# A fitted model's guesses for known or invented materials (not simulated directly)

Rb2LaReN4 (I-4)
functional: ML-DFT (r2SCAN)
estimated least direct gap slope with log volume: -1.33 eV